Estimates, from a fitted model

# ML-estimated bulk modulus [GPa]
YCo$_{2}$Se$_{2}$C | 106
CeCrGa$_{4}$Te$_{6}$Se$_{3}$ | 37.7
K$_{2}$Ta$_{4}$O$_{11}$ (space group R$\bar{3}$c) | 131
LiCd$_{2}$Cu$_{2}$BiSb$_{2}$ | 52
Re$_{3}$P$_{4}$ | 222
K2SrC2O6 (space group R-3m) | 41.1
Mo$_{2}$O | 271
Cr$_{2}$SiSn | 111
LuMgPd$_{2}$ | 105
Yb$_{2}$Sn$_{2}$S$_{7}$ (space group Fd$\bar{3}$m) | 66
V4CO4 | 206
Sm$_{2}$Mn$_{2}$O$_{7}$ | 198
Ho$_{0.1}$Ti$_{0.9}$FeH$_{1.9}$ | 146
ZrFe2O5 | 181